| Crystal | Space group | System | Functional | Remark | Result |
|---|---|---|---|---|---|
| CaSnO3 | Pnma | Sn on Ca's site, in the growth that favours it most | ML-r2SCAN with HSE06 band edges | further charges may be stable | formation energy with Fermi level in mid gap -0.55 eV |
| nickel monosilicide/diamond(111) Schottky contact | - | - | ML-r²SCAN | - | interface energy 3.30 J/m² |
| PdFeBa₄ | P2₁/c, #14 | - | ML-r²SCAN | - | plasma frequency 1.25 eV |
| amorphous Zr95Mg5 oxynitride with 12% N | - | - | ML-r²SCAN | a learned potential made the glass | static dielectric constant 25.2 |